A fitted model's guesses for materials that may not exist.

In₀.₁₈₇₅Al₀.₇₅Ga₀.₀₆₂₅As/CdSTe (Te content 18.75%) heterojunction, strained to InP (001) by ML-HSE06 with spin–orbit coupling (remark: this method failed a lab check) -> Ev(first layer) - Ev(second layer) 0.6 eV
AlAsP (P content 37.5%)/InAlAs (In content 56.25%) heterojunction, strained to GaAs₀.₆₈₇₅P₀.₃₁₂₅ (001) by ML-HSE06 with spin–orbit coupling (remark: this method failed a lab check) -> Ev(first layer) - Ev(second layer) -0.7 eV
Hg₀.₀₆₂₅Mg₀.₉₃₇₅S₀.₆₈₇₅Se₀.₃₁₂₅/InGaAs (In content 81.25%) heterojunction, strained to GaAs (001) by ML-HSE06 with spin–orbit coupling (remark: this method failed a lab check) -> Ev(first layer) - Ev(second layer) -2.1 eV
In0.875Ga0.125As0.8125Sb0.1875/In0.625Ga0.375As on InP(001) by ML-HSE06 with spin–orbit coupling (remark: this method failed a lab check) -> Ev(first layer) - Ev(second layer) 0.3 eV
Hg0.3125Mg0.6875S/Si0.1875Ge0.8125 on Ge(110) by ML-HSE06 with spin–orbit coupling (remark: this method failed a lab check) -> Ev(first layer) - Ev(second layer) -2.0 eV
Ge/CdMgS (Cd content 6.25%) heterojunction, strained to Si (001) by ML-HSE06 with spin–orbit coupling (remark: this method failed a lab check) -> Ev(first layer) - Ev(second layer) 2.5 eV
AlGaP (Al content 31.25%)/Al₀.₄₃₇₅Ga₀.₅₆₂₅As₀.₅P₀.₅ heterojunction, strained to Ge (110) by ML-HSE06 with spin–orbit coupling (remark: this method failed a lab check) -> Ev(first layer) - Ev(second layer) -0.1 eV
InAlN (In content 31.25%)/ZnO heterojunction, strained to In₀.₃₁₂₅Ga₀.₆₈₇₅N (0001) by ML-HSE06 with spin–orbit coupling (remark: this method failed a lab check) -> Ev(first layer) - Ev(second layer) -0.1 eV
MgZnO (Mg content 31.25%)/AlGaN (Al content 31.25%) heterojunction, strained to Al₀.₂₅Ga₀.₇₅N (0001) by ML-HSE06 with spin–orbit coupling (remark: this method failed a lab check) -> Ev(first layer) - Ev(second layer) 0.1 eV
In₀.₆₂₅Al₀.₃₇₅As₀.₆₈₇₅Sb₀.₃₁₂₅/AlAsSb (Sb content 50%) heterojunction, strained to InP (001) by ML-HSE06 with spin–orbit coupling (remark: this method failed a lab check) -> Ev(first layer) - Ev(second layer) 0.3 eV
ZnSTe (Te content 31.25%)/Ge heterojunction, strained to Si (001) by ML-HSE06 with spin–orbit coupling (remark: this method failed a lab check) -> Ev(first layer) - Ev(second layer) -1.1 eV
In₀.₁₂₅Al₀.₈₇₅P₀.₆₈₇₅Sb₀.₃₁₂₅/AlAs heterojunction, strained to GaAs (001) by ML-HSE06 with spin–orbit coupling (remark: this method failed a lab check) -> Ev(first layer) - Ev(second layer) 0.5 eV